Rough figures, taken from calculations and perturbed at random

- cubic Y$_2$O$_3$ [No. 206], Ge incorporated on the Y sublattice paired with Hf incorporated on the Y sublattice: approximate HSE06 (remark: some electrons of Ge_Y(-2) may be the host's own) complex binding energy (isolated defects minus complex) for (Ge$_{\mathrm{Y}}$–Hf$_{\mathrm{Y}}$)′ formed from Ge$_{\mathrm{Y}}$′′ + Hf$_{\mathrm{Y}}^{•}$ 0.86 eV
- alpha-Al$_2$O$_3$, C incorporated on the O sublattice paired with Cl incorporated on the O sublattice: approximate HSE06 complex binding energy (isolated defects minus complex) for (C$_{\mathrm{O}}$–Cl$_{\mathrm{O}}$)$^{×}$ formed from C$_{\mathrm{O}}$′ + Cl$_{\mathrm{O}}^{•}$ 0.86 eV
- Ge, Sn on a lattice site paired with an interstitial Li atom: approximate HSE06 complex binding energy (isolated defects minus complex) for neutral pair from neutral constituents 0.15 eV
- α-quartz SiO$_2$ [No. 154], C incorporated on the O sublattice paired with Zr incorporated on the Si sublattice: approximate HSE06 (remark: C_O–Zr_Si(+3) has rearranged away from the named sites; C_O–Zr_Si(+3) may not be converged) complex binding energy (isolated defects minus complex) for (C$_{\mathrm{O}}$–Zr$_{\mathrm{Si}}$)$^{•••}$ formed from C$_{\mathrm{O}}^{••}$ + Zr$_{\mathrm{Si}}^{×}$ + h⁺ 2.36 eV